Estimated by a model fitted to DFT

| Crystal | Space group | System | Theory | Remark | Result |
|---|---|---|---|---|---|
| 4H-SiC | - | substitutional Cr on the Si site and Ba substituting for C on neighbouring sites | surrogate HSE06 | - | binding energy (positive if they attract) (Ba_C(-1) + Cr_Si(0) → Ba_C–Cr_Si(-1)) 1.53 eV |
| α-quartz SiO2 | - | Ba on Si's site next to Sc on Si's site | ML-HSE06 | - | stabilization energy of the pair in Ba_Si(-1) + Sc_Si(-1) → Ba_Si–Sc_Si(-2) 0.08 eV |
| SnO2 | - | interstitially diffusing S in the 0 charge state, rutile | ML-predicted r2SCAN | - | hopping barrier for long-range diffusion 0.71 eV |
| monoclinic HfO2 | - | substitutional Br on the O sublattice diffusing with a O vacancy in charge state +1 | ML-estimated HSE06 | - | migration energy 3.02 eV |
| diamond cubic Si | Fd-3m | nearest-neighbor pair of an extra, interstitial Cu atom and Cl on the Si site | ML-estimated HSE06 | - | binding energy of the 0 complex 1.44 eV |
| wurtzite GaN | - | Al_Ga-Hf_Ga pair | estimated HSE06 | - | binding energy (positive if they attract) (between neutral defects) 0.02 eV |
| zinc-blende SiGe | - | interstitial fluorine beside nitrogen at a germanium site, an ordered alloy | ML-HSE06 | - | charge-neutral pair binding energy 1.73 eV |
| CdTe | F-43m | Br hopping via vacancies, zinc-blende, on Te's site, paired with a vacancy of Te, charge +2 | surrogate r2SCAN | - | diffusion barrier 1.35 eV |
| Al2O3 | - | Li_Al–V_Al pair, q = -5, corundum | estimated HSE06 | - | migration barrier 2.21 eV |
| SnO | - | Pt in interstitial configuration [0], tetragonal | estimated r2SCAN | - | migration barrier 0.97 eV |
| monoclinic ZrO2 | - | C on O's site next to Na on Zr's site | ML-predicted HSE06 | - | binding energy for C_O(+6) + Na_Zr(-3) → C_O–Na_Zr(+3) 4.13 eV |
| Ga2O3 | C2/m | La migration by the vacancy mechanism, β-phase, on Ga's site, paired with a vacancy of Ga, charge -3 | ML-predicted r2SCAN | - | hopping barrier for long-range diffusion 2.28 eV |
| ZrSiO4 | I41/amd | interstitially diffusing Sc carrying total charge +3, zircon-type | ML-estimated HSE06 | - | migration barrier 0.58 eV |
| zinc-blende InP | F-43m | interstitial Na next to interstitial vanadium (V, which isn't a vacancy) | ML-HSE06 | shallow levels aren't counted | (3+/4+) thermodynamic transition level above the valence band edge 0.05 eV |
| AlN | - | Ta interstitial [+3], wurtzite | ML-predicted r2SCAN | - | migration barrier 1.84 eV |
| rutile GeO2 | P42/mnm | C on the Ge sublattice directly beside Ga on the O sublattice | surrogate HSE06 | - | charge-conserving binding energy for C_Ge(0) + Ga_O(+3) → C_Ge–Ga_O(+3) 2.7 eV |
| orthorhombic Si2N2O | - | complex of aluminum at a silicon site and a zinc atom occupying a silicon site | ML-estimated HSE06 | shallow levels aren't counted | ε(-2/-3) − E_V 3.18 eV |
| cuprite Cu2O | - | Ta(i)^+2 | surrogate r2SCAN | - | migration barrier 0.72 eV |
| h-BN | P63/mmc | C on the N site paired with Mg replacing a B atom | ML-HSE06 | shallow levels aren't counted | 0/-1 charge-state transition energy above the VBM 2.9 eV |
| Sc2O3 | Ia-3 | S(i) [-2], bixbyite | ML-HSE06 | - | kinetic barrier to long-range diffusion 1.93 eV |
| anatase TiO2 | - | interstitial W atoms with charge +2 | estimated HSE06 | - | diffusion barrier 1.81 eV |
| diamond | - | interstitial Co atom with a single H interstitial as its nearest neighbour | ML-estimated HSE06 | - | defect-pair binding energy for Co_i(+1) + H_i(+1) → Co_i–H_i(+2) -0.73 eV |
| zinc-blende GaP | F-43m | interstitial Mn as a nearest neighbour of a single Ga vacancy | ML-predicted HSE06 | - | energy lowering upon pairing, v_Ga(-3) + Mn_i(+1) → v_Ga–Mn_i(-2) 2.49 eV |